Rough figures, taken from calculations and perturbed at random

According to approximate HSE06, a complex of a vacancy on the S sublattice and Re occupying one Mo site at nearest-neighbour separation in molybdenite (MoS2) (P63/mmc) (remark: the donor level of Re_Mo is probably too deep) has a binding energy for E_F pinned at the conduction band's bottom of 1.05 eV. According to approximate r2SCAN, Pd_int, q = 0 in SiC (4H) has a migration barrier (within the (0 0 1) plane) of 1.12 eV. At the approximate HSE06 level, a vacant scandium site in cubic Sc2O3 (Ia-3) (remark: the host may rearrange around v_Sc(+1)) shows a +1/0 level, VBM-referenced of 1.08 eV. According to approximate HSE06, a nearest-neighbor pair of a vacancy on the gallium site and substitutional nitrogen on the arsenic sublattice in zinc-blende GaAs (F-43m) has a transition level for -2/-3 relative to the VBM of 0.3 eV.